Within ML-r²SCAN+rVV10, Nb4P3N [P-31m] is found to have an estimated VBM–CBM gap of 0.00 eV.
Within ML-r²SCAN+U, CrTi16V7O40 [P1] is found to have an electron effective mass m* of 13.7 mₑ.
The (10-10) surface of LiY3GeS7 [P63, No. 173] was studied in ML-DFT-r2SCAN, where its ionization potential (IP) equals 5.73 eV.
Co0.46Ni0.44Hf0.1 glass was studied in ML-DFT-r2SCAN (remark: a learned potential made the glass), where its mass density equals 10.05 g cm⁻³.
La6Fe6Bi17 [I-43m, No. 217] was studied in ML-r²SCAN, quasi-harmonic to first order, where its direction-averaged linear expansion coefficient αL(300 K) computed with the r2SCAN functional equals 15.5 10⁻⁶/K.
Within ML-HSE06 + spin-orbit coupling, the junction between Al0.75Ga0.25As and AlAs0.375Sb0.625, pseudomorphic on In0.8125Al0.1875P(001) (remark: this method failed a lab check) is found to have a VBM of Al0.75Ga0.25As relative to AlAs0.375Sb0.625 of -0.54 eV.
PtC2 [Pa-3, No. 205] was studied in ML-r²SCAN+rVV10, where its modulus of rigidity (G) equals 109 GPa.
A dilute Ti solute in Bi [R-3m] was studied in ML-r²SCAN+rVV10, where its solution energy referenced to the solute's elemental chemical potential equals 1.36 eV.